Task: estimate the ML-r2SCAN+rVV10 result for Ba8CaMg3Zn4N4 (space group R3).
Answer: Im ε<sub>inter</sub> at ħω = 1 eV 16.0

Task: estimate the ML-r2SCAN meta-GGA result for CrIrPd3O (space group P3m1).
Answer: Im ε<sub>inter</sub> at ħω = 1 eV 46.7

Task: estimate the ML-r2SCAN meta-GGA result for intermetallic Al<sub>8</sub>Ga<sub>2</sub>Bi (space group C2/m).
Answer: Im ε<sub>inter</sub> at ħω = 1 eV 82

Task: estimate the ML-r2SCAN+rVV10 result for the nickel platinum telluride NiPt<sub>3</sub>Te<sub>8</sub> (space group C2/m).
Answer: Im ε<sub>inter</sub> at ħω = 1 eV 41.0